Pd2AuZn6 (P-62m, No. 189), (10-10) surface plane by ML-r²SCAN → work function φ 4.39 eV
Zr2HgIn3 (Cmmm, No. 65), (130) surface plane by ML-r²SCAN → work function φ 4.12 eV